Output of a DFT surrogate for possibly hypothetical materials

ML-r²SCAN run on NiNb on amorphous SiO2 (remark: a learned potential made the glass) finished: unrelaxed Wad = 1.41 J/m2
ML-r²SCAN run on Ca3Ti in contact with a-ZrO2 (remark: a learned potential made the glass) finished: unrelaxed Wad = 3.68 J/m2
ML-r²SCAN run on HfSi in contact with a-ZrO2, with 2 interfacial O atoms per nm² (remark: a learned potential made the glass) finished: unrelaxed Wad = 3.47 J/m2
ML-r²SCAN run on Hf3Ru on amorphous Al2O3 with 7 O/nm² between them (remark: a learned potential made the glass) finished: unrelaxed Wad = 2.94 J/m2
ML-r²SCAN run on AuTc on amorphous HfO2 with 4.5 O/nm² between them (remark: a learned potential made the glass) finished: unrelaxed Wad = 2.47 J/m2
ML-r²SCAN run on ZrY on amorphous HfO2 (remark: a learned potential made the glass) finished: unrelaxed Wad = 3.66 J/m2
ML-r²SCAN run on Cd3Ta on amorphous ZrO2 with 4.5 O/nm² between them (remark: a learned potential made the glass) finished: unrelaxed Wad = 2.66 J/m2
ML-r²SCAN run on crystalline NiNb in contact with a-Al2O3 (remark: a learned potential made the glass) finished: unrelaxed Wad = 2.91 J/m2
ML-r²SCAN run on BeHf in contact with a-HfO2, with 2 interfacial O atoms per nm² (remark: a learned potential made the glass) finished: unrelaxed Wad = 3.85 J/m2
ML-r²SCAN run on crystalline Ti3Tc in contact with a-ZrO2, with 2 interfacial O atoms per nm² (remark: a learned potential made the glass) finished: unrelaxed Wad = 4.47 J/m2
ML-r²SCAN run on largely disordered IrSc in contact with a-Al2O3, with 4.5 interfacial O atoms per nm² (remark: a learned potential made the glass) finished: unrelaxed Wad = 3.78 J/m2
ML-r²SCAN run on BiRh on amorphous ZrO2 (remark: a learned potential made the glass) finished: unrelaxed Wad = 0.09 J/m2